Output of a DFT surrogate for materials that may not exist (not simulated directly).

We ran ML-DFT (r2SCAN) on Cu₃PSe₃S [Cm, No. 8] and found that its average lattice thermal conductivity κ_L at room temperature without isotope scattering (Boltzmann transport equation, r2SCAN) is 3.05 W m-1 K-1.
We ran ML-r2SCAN+rVV10 with HSE06 band edges on the ZnSnP₂ (110)/Gd₃GaO₆ (110) heterojunction (remark: 4f levels left out) and found that its valence band step from Gd₃GaO₆ to ZnSnP₂ is 2.25 eV.
We ran ML-DFT (r2SCAN) on a crystalline Hf₃La gate electrode on a-ZrO₂ (remark: a learned potential made the glass) and found that its W_sep (unrelaxed) is 4.32 J/m².
We ran ML-hybrid DFT (HSE06) on Li₂CaCe₂Ge₆N₁₂ [R3̄m, No. 166] and found that its estimated bandgap is 2.62 eV.
When BeGaAlTiO6 [Cm] is calculated with ML-hybrid DFT (HSE06), the estimated bandgap is 4.50 eV.
When Al (111) on a ZnSb (100) substrate is calculated with ML-r2SCAN+rVV10 with HSE06 band edges (remark: this method failed a lab check), the φ_Bn is 0.59 eV.
When amorphous Ta39Zr23W20Ti18 oxide is calculated with ML-r2SCAN+rVV10 (remark: a learned potential made the glass), the E is 82 GPa.
We ran ML-r2SCAN+rVV10 with HSE06 band edges on the CaSe (100)/YTaO₄ (001) heterojunction and found that its valence band step from YTaO₄ to CaSe is 3.27 eV.
We ran ML-DFT (r2SCAN) on LaHfRh2In2N2 [P4mm] and found that its Drude plasma frequency is 3.67 eV.
When a LaIr gate electrode on a-Al₂O₃ is calculated with ML-DFT (r2SCAN) (remark: a learned potential made the glass), the W_sep (unrelaxed) is 2.25 J/m².
When the BiAuTe₂(010) surface [Pnma, No. 62] is calculated with ML-DFT (r2SCAN), the meta-GGA (r2SCAN) adsorption energy for *H is 0.68 eV.
We ran ML-DFT (r2SCAN) on Zr₃Te [P4₂/n, No. 86] (remark: without LO-TO splitting) and found that its top zone-centre optical mode is 226 cm-1.
We ran ML-DFT (r2SCAN) on a dilute S impurity in Hf [P6₃/mmc, No. 194] and found that its solution energy E_sol (elemental solute reference) is -0.46 eV.
We ran ML-r2SCAN+rVV10 on amorphous In52Si17Zn17Sb14 oxide (remark: a learned potential made the glass) and found that its density is 5.87 g/cm³.
We ran ML-r2SCAN with HSE06 band edges on Si on Al's site in ScAlCO [P63mc] (in the growth that favours it most) (remark: further charges may be stable) and found that its formation energy with the Fermi level at midgap is 0.03 eV.
When the (001) surface of LaTmV2O8 [P21/m] is calculated with ML-DFT (r2SCAN), the meta-GGA (r2SCAN) adsorption energy for *H is -0.10 eV.
When Zr₆Ga₅Zn [Immm, No. 71] is calculated with ML-DFT (r2SCAN), the Drude plasma frequency is 4.29 eV.
We ran ML-DFT (r2SCAN) on Rh3ZnP8 [Pm-3m] and found that its electron-phonon resistivity at 300 K is 64 μΩ·cm.
When Tl₄Fe₂Se₃ [P1̄, No. 2] is calculated with ML-r2SCAN+rVV10, the mean linear CTE at room temperature is 23.0 ppm/°C.
We ran ML-r2SCAN+rVV10 on TlInAg₃Br₆Cl₃ [C2/m, No. 12] and found that its effective mass of holes is 1.64 m₀.
We ran ML-DFT (r2SCAN) on Mn₂Al₄FeCu [R3̄m, No. 166] and found that its Drude plasma frequency is 3.76 eV.
When amorphous 69.3HfO₂·17Nb₂O₅·7.8La₂O₃·5.9Al₂O₃ is calculated with ML-r2SCAN with HSE06's shift (remark: a learned potential made the glass; this method failed a lab check), the estimated optical band gap (Tauc) is 4.47 eV.
When a neutral Pt-site vacancy (VPt) in TiRhPt₆ [P4/mmm, No. 123] (under platinum-rich conditions) is calculated with ML-DFT (r2SCAN), the ΔE_f is 1.22 eV.
When the Rb₃Sr₂Pu₂Ga₂O₁₃(120) surface [Aea2, No. 41] (from the bulk band edges) is calculated with ML-DFT (r2SCAN), the E_vac − E_VBM is 4.82 eV.
We ran ML-r2SCAN+rVV10 with HSE06 band edges on C2/m As2Te3(001) on P-3m1 Mg3Sb2(0001) and found that its valence band step from Mg₃Sb₂ to As₂Te₃ is -0.49 eV.
When Sr₃Sn₂Bi₂ [Immm, No. 71] is calculated with ML-r2SCAN+rVV10, the Drude plasma frequency is 2.95 eV.
When Sr₇TaSb₂CN₂ [P3m1, No. 156] is calculated with ML-DFT (r2SCAN), the mean linear CTE at room temperature is 13.1 ppm/°C.
We ran ML-DFT (r2SCAN) on MgSiTeO₆ [Cmcm, No. 63] and found that its bulk elastic modulus is 173 GPa.
We ran ML-r2SCAN+rVV10 on BaSr₂MnSe₄ [Cmcm, No. 63] and found that its effective mass of electrons is 0.62 m₀.
When SbON [P2₁/c, No. 14] (temperature: 300) is calculated with ML-DFT (r2SCAN), the average lattice thermal conductivity κ_L at room temperature without isotope scattering (Boltzmann transport equation, r2SCAN) is 8.0 W m-1 K-1.
When In0.6875Ga0.3125As/In0.4375Al0.5625As on InP(001) is calculated with ML-HSE06 + SOC (remark: this method failed a lab check), the conduction band step from In₀.₆₈₇₅Ga₀.₃₁₂₅As to In₀.₄₃₇₅Al₀.₅₆₂₅As is 0.71 eV.
When Hf(0001) on TiO2(001) (anatase structure) is calculated with ML-r2SCAN+rVV10 with HSE06 band edges, the φ_Bn is -0.02 eV.